Machine-learning estimates, not calculations

gallium nitride, Ge–Hf defect pair (Ge_Ga–Hf_Ga); estimated HSE; binding energy (positive if they attract) (Ge_Ga(+1) + Hf_Ga(+1) → Ge_Ga–Hf_Ga(+2)) -0.44 eV